## La5RhSb4 [P4/nmm, No. 129]
ML-r²SCAN+rVV10 results
estimated bandgap: 0.00 eV

## Al0.25Ga0.75As0.625Sb0.375/InP heterojunction grown on InP(001)
ML-HSE06+SOC results
remark: this method failed a lab check
barrier height for holes going from Al0.25Ga0.75As0.625Sb0.375 to InP: 0.69 eV

## Os(0001) on CaMoO4(001) (scheelite structure)
ML-r²SCAN+rVV10 results
remark: this method failed a lab check
W_sep: 1.00 J/m^2

## crystalline Cr3W on amorphous HfO2
ML-r²SCAN results
remark: a learned potential made the glass
ideal work of separation with unrelaxed surfaces: 3.09 J/m^2

## La3S4 contact on ZnO(000-1)
ML-r²SCAN results
interfacial energy: -1.20 J/m^2

## InGaO3(0001) with a Cu2O(111) overlayer, coincidence cell 2
ML-r²SCAN+rVV10 with HSE06 band edges results
barrier height for holes going from Cu2O to InGaO3: 2.55 eV

## Fe3Si on AlGaAs2(110)
ML-r²SCAN results
interfacial energy: 2.18 J/m^2

## PdSiB2O6 [P-1, No. 2]
ML-r²SCAN+rVV10 results
estimated bandgap: 1.66 eV

## ZnIn2SeS3 [Fdd2, No. 43]
ML-r²SCAN and r²SCAN+rVV10 results
low-frequency dielectric constant: 9.4

## ML MoTe2 in contact with CoSi2(111)
ML-r²SCAN+rVV10 with HSE06 band edges results
remark: this method failed a lab check
electron Schottky barrier: 1.08 eV

## LuGaI4 [C2/m, No. 12]
ML-r²SCAN+rVV10 results
ΔE_f: -1.09 eV/atom

## Mg4Se3S [P63/mmc], S migration by the interstitial mechanism, path: the easiest
ML-HSE06 on a learned potential's paths results
E_m: 0.48 eV

## ZrTiC2 [I4_1/amd, No. 141]
ML-r²SCAN results
ρ(300 K): 19.7 μΩ cm

## MoB contact on AlGaN2(0001)
ML-r²SCAN with HSE06 band edges results
remark: this method failed a lab check
electron Schottky barrier: 2.24 eV

## AgCu2PS4 [Pmn2_1, No. 31], As_S, in the growth environment that most promotes this defect
ML-r²SCAN with HSE06 band edges results
remark: further charges may be stable
formation energy with the Fermi level at midgap: 0.86 eV

## Ac6Al2SiS14 [P3]
ML-r²SCAN results
ΔE_f: -2.08 eV/atom